Estimates, from a fitted model

Table. ML-estimated energy gap [electron volts].
Ba0.2Ca0.8Br2 = 6.23
Gd2PbO4 = 3.57
Gd0.68Y0.32VO4 = 3.63
Al0.4Ga0.6As = 1.94
AgCr0.6In4.4Te8 = 0.54
CsCaF2.96Cl0.04 = 10.61
CdAg2Te2O6 (Pbca) = 3.15
Hf3Zn3Si3CO17 = 5.89
RbInTe2 = 1.88
IK0.7Na2.3O5 = 3.24
Rb3Gd3MnHg3S11 = 2.51
VK(ClO4)2 = 3.24
Zn3Te3SO12 = 4.11
LaInS3 (Pnma, #62) = 1.63
K0.2Rb0.8LaS2 (R-3m) = 3.76
Ag6CdTe4 = 0.62